P$_{4}$O$_{9}$ in No. 62 was studied in ML-r2SCAN, quasi-harmonic to first order, where its r2SCAN-calculated average linear thermal expansivity at room temperature equals 14 ppm/°C. Within ML-DFT-r2SCAN, amorphous cobalt-tungsten-boron alloy (59 at.% Co, 8 at.% W and 33 at.% B) (remark: a learned potential made the glass; the modulus is about 15% above a fully relaxed glass's) is found to have a tensile modulus of 222 GPa. Within an ML model of the study of a defect (r2SCAN, against HSE06's band edges), a substitutional Ni impurity at the Sn site (NiSn) in MgSn$_{2}$O$_{5}$ in No. 9 (remark: further charges may be stable) is found to have a mid-gap defect formation energy in the most favourable chemical-potential limit of 1.8 eV. Ag2Fe2TeSe3 in C2 was studied in ML-r2SCAN+rVV10, where its conduction-band effective mass equals 2.3 mₑ. Si$_{0.7}$Ho$_{0.3}$O$_{1.13}$N$_{0.48}$ deposited on WS$_{2}$ monolayer was studied in ML-r2SCAN with hybrid band edges (remark: a learned potential made the glass; this method failed a lab check; 4f levels left out), where its conduction-edge offset (Si$_{0.7}$Ho$_{0.3}$O$_{1.13}$N$_{0.48}$ relative to WS$_{2}$) equals 2.2 eV. Within ML-DFT-r2SCAN, La$_{2}$In$_{3}$Ge$_{2}$ in No. 12 is found to have a plasma frequency of 3.8 eV. Within ML-DFT-r2SCAN, Ac$_{3}$BiO$_{6}$ in No. 11 is found to have a predicted band gap of 3.1 eV. A (010) slab of AgGaSeS in No. 9 (from the bulk band edges) was studied in ML-DFT-r2SCAN, where its ionization potential (IP) equals 5.8 eV. Within ML-DFT-r2SCAN, Pa$_{3}$TaSe$_{2}$O$_{16}$ in No. 12 is found to have a conduction-band effective mass of 2.7 mₑ. Within ML-DFT-r2SCAN, Mg$_{2}$ZnGa$_{3}$ in No. 194 is found to have an electrical resistivity at 300 K of 15 μΩ·cm. AlAs0.1875Sb0.8125/In0.5Al0.5As0.875P0.125 on InAs(001) was studied in ML-HSE06 with spin–orbit coupling (remark: this method failed a lab check), where its valence band discontinuity ΔE$_{v}$ (positive if higher in AlAs$_{0.1875}$Sb$_{0.8125}$) equals 0.3 eV. Within ML-r2SCAN+rVV10, the RuAl(110)/β-gallia-structured Al$_{2}$O$_{3}$(100) interface (remark: this method failed a lab check) is found to have a W$_{sep}$ of 0.7 J/m^2. YTaO4 in P21/c was studied in ML-DFT-HSE06, where its clamped-ion dielectric permittivity ε(∞) equals 4.3. a-Sr$_{16.1}$Si$_{13.2}$Y$_{12}$O$_{54.5}$N$_{4.1}$ was studied in ML-DFT-r2SCAN (remark: a learned potential made the glass), where its predicted E$_{g}$ (with band tails) equals 3.5 eV. Within ML-r2SCAN+rVV10, amorphous Si45Al43B12 oxynitride with 17% N (remark: a learned potential made the glass) is found to have a tensile modulus of 112 GPa. Y$_{2}$Mg$_{3}$AgAuSe$_{8}$ in No. 187 was studied in ML-DFT-r2SCAN (remark: without LO-TO splitting), where its highest phonon wavenumber at q = 0 (without LO–TO splitting) equals 282 1/cm.